Estimated by a model fitted to DFT

Crystal; Symmetry; System; Theory; Result
4H-SiC; P63mc; Te in place of one C atom beside N at a C site; estimated HSE06; binding energy (positive if they attract) (between neutral defects) 0.52 eV
low quartz (SiO2); -; Ca_Si-Be_i pair; surrogate HSE06; binding energy of the +2 complex 2.19 eV
monoclinic ZrO2; -; Al on Zr's site next to W on Zr's site; ML-estimated HSE06; binding energy for E_F pinned at mid-gap 0.74 eV
zinc-blende ZnS; -; substitutional Mn on the Zn site as a nearest neighbour of the O_S substitutional defect; ML-HSE06; neutral complex dissociation energy 0.28 eV
anatase TiO2; I41/amd; Be_Ti-F_O complex; surrogate HSE06; pair binding energy for a Fermi level at mid-gap 0.53 eV
zinc-blende CdTe; -; Cl substituting for Te next to Si on the Cd site; estimated HSE06; charge-conserving binding energy for Cl_Te(+1) + Si_Cd(+2) → Cl_Te–Si_Cd(+3) -0.61 eV
2H-MoS2; P63/mmc; complex of a N_S substitution and Sc replacing a Mo atom; ML-estimated HSE06; E_B (neutral) 0.59 eV
monoclinic HfO2; P21/c; single Hf interstitial directly beside W at a site normally held by Hf; estimated HSE06; Fermi-level-dependent binding energy at the conduction band's bottom 2.1 eV
HfZrO4; Pc; complex of an interstitial O atom and one Na atom in an interstitial position at nearest-neighbour separation, an ordered alloy; ML-HSE06; binding energy with the Fermi level at the conduction band's bottom 0.44 eV
diamond-cubic Ge; -; first-neighbour pair formed by the Ag-on-Ge substitution and Be at a site normally held by Ge; estimated HSE06; fixed-charge binding energy (q = -2) 0.36 eV
SiGe, ordered as zinc blende (the real alloy is random); -; Lu_Si-C_i pair; ML-estimated HSE06; binding energy at E_F = the conduction band's bottom 0.38 eV
zinc-blende GaSb; -; nearest-neighbor pair of interstitial hydrogen and tellurium on the antimony site; ML-predicted HSE06; binding energy of the +2 complex -0.19 eV